Values estimated by a neural network for possibly hypothetical materials (not simulated directly).

Calculations on Cs2LuF5 (C2/m) with ML-HSE yield a predicted E_gap of 8.01 eV.
With ML-r2SCAN+rVV10 with HSE06 band edges, we obtain for ZrGe2(021) (Cmcm) deposited on Te2SO7(010) (Pmn21), coincidence cell 2 (remark: this method failed a lab check) a Schottky barrier to the conduction band of 0.83 eV.
Calculations on La2Zn3CrCo9As4Pd12 (P-4m2) with ML-HSE yield a predicted E_gap of 0.00 eV.
With ML-r2SCAN+rVV10 with HSE06 band edges, we obtain for Ru(0001) deposited on La-terminated X1 oxyorthosilicate-structured La2SiO5(010) a Schottky barrier to the conduction band of 2.50 eV.
With ML-r²SCAN, we obtain for ZnGaPTe (R3m) an ε(0) of 11.6.
Calculations on Al0.3125Ga0.6875As0.9375P0.0625/Si0.1875Ge0.75Sn0.0625 on InP(001) with ML-HSE06 + SOC (remark: this method failed a lab check) yield a valence band lineup (first layer measured from the second layer) of -0.58 eV.
With ML-r2SCAN+rVV10, we obtain for polydymite (Ni3S4) a formation energy of -0.46 eV/atom.
Calculations on a Cd0.75Hg0.25Te/MgTe0.6875Se0.3125 heterostructure, pseudomorphic on CdTe(001) with ML-HSE06 + SOC (remark: this method failed a lab check) yield a valence band lineup (first layer measured from the second layer) of 0.78 eV.
Calculations on ML BiOI in contact with VS2 with ML-r2SCAN+rVV10 yield an unrelaxed work of adhesion of 0.26 J m-2.
With ML-r2SCAN+rVV10, we obtain for glassy SiNbON (24.8 at.% Si, 9.6 at.% Nb, 49.2 at.% O and 16.4 at.% N) (remark: a learned potential made the glass) a tensile modulus of 96 GPa.
Calculations on AgGaTe2(101) (I-42d) covered by TiSi2(001) (Fddd) with ML-r2SCAN+rVV10 (remark: this method failed a lab check) yield a separation work of 1.22 J m-2.
With ML-r2SCAN+rVV10, we obtain for Mo6H4CuN2O10 (C2/c) a predicted E_gap of 0.10 eV.
Calculations on glassy phosphorus silicon tungsten oxide (Si/(P+Si+W) = 0.37, W/(P+Si+W) = 0.21) with ML-r2SCAN+rVV10 (remark: a learned potential made the glass) yield a mass density of 3.28 g/cm3.
With ML-r2SCAN+rVV10, we obtain for Nb3TeI7 in bilayer form (remark: this method failed a lab check) an interfacial work of separation of 0.259 J m-2.
With ML-r2SCAN+rVV10, we obtain for glassy IGTO (Sn:Ga:In = 69:20:11) (remark: a learned potential made the glass) a ΔEf of -1.79 eV/atom.
With ML-r2SCAN+D3, we obtain for glassy Sb-Te-S-As (35 at.% Te, 11 at.% S and 8 at.% As, balance Sb) (remark: a learned potential made the glass) a formation energy E_f of 0.00 eV/atom.
Calculations on Bi(0001) on Sr-ended SrHfO3(101) (orthorhombic perovskite structure) with ML-r2SCAN+rVV10 with HSE06 band edges yield a Schottky barrier to the conduction band of 3.53 eV.
Calculations on MgSiP (C2/m) with ML-HSE yield a predicted E_gap of 0.73 eV.
With ML-r²SCAN, we obtain for Li3Pd3Be2 (P-62m) a bulk elastic modulus of 83 GPa.
Calculations on CrGaBSe3S3 (P-1) with ML-r²SCAN (remark: without LO-TO splitting) yield an ω_max(Γ) of 785 cm^-1.
With ML-r²SCAN, we obtain for BaCuScSe3 (Cmcm) an ε(0) of 19.0.
With ML-r²SCAN, we obtain for a neutral Zn vacancy in Ca6AgZn2 (Immm) (under zinc-rich conditions) a formation enthalpy of 0.58 eV.
Calculations on crystalline Mo3TaN4 on amorphous Al2O3 with ML-r²SCAN (remark: a learned potential made the glass; this method failed a lab check) yield a metal gate effective work function of 3.60 eV.
Calculations on glassy Te-Ge-As-Sb (33 at.% Ge, 15 at.% As and 5 at.% Sb, balance Te) with ML-r²SCAN (remark: a learned potential made the glass) yield a static k value of 26.9.
With an ML model of a dielectric-dependent hybrid + SOC, we obtain for a β-In0.5Al0.5GaO3/β-Ga1.25Al0.75O3 heterostructure, pseudomorphic on β-AlGaO3(001) (remark: this method failed a lab check) a valence band lineup (first layer measured from the second layer) of 0.39 eV.
Calculations on Zr on the Sr site in Sr3(InO3)2 (R-3c) with ML-DD-RSH-CAM (remark: further charges may be stable) yield a (0/-1) thermodynamic transition level above the valence band edge of 4.98 eV.
Calculations on glassy zinc tungsten magnesium gallium oxide (W/(Zn+W+Mg+Ga) = 0.19, Mg/(Zn+W+Mg+Ga) = 0.11, Ga/(Zn+W+Mg+Ga) = 0.09) with ML-r2SCAN+rVV10 (remark: a learned potential made the glass) yield a tensile modulus of 76 GPa.
Calculations on Zr3CoPt21 (P4/mmm) with ML-r²SCAN yield a ħω_p of 3.81 eV.
Calculations on MgF2(100) (P42/mnm)/CdSe(11-20) (P63mc) with ML-r2SCAN+rVV10 with HSE06 band edges yield a valence band lineup (film measured from the substrate) of -4.92 eV.
Calculations on the La2ZnSi3(100) surface (I4/mmm) with ML-r²SCAN yield a chlorine adsorption energy calculated with the r²SCAN functional of -2.45 eV.
Calculations on LiC(011) (Immm)/CdS(110) (F-43m) with ML-r2SCAN+rVV10 with HSE06 band edges yield a valence band lineup (film measured from the substrate) of -1.33 eV.
Calculations on MgSc2S4(100) (Fd-3m) covered by KPrO2(0001) (R-3m) with ML-r2SCAN+rVV10 (remark: this method failed a lab check) yield a separation work of 0.44 J m-2.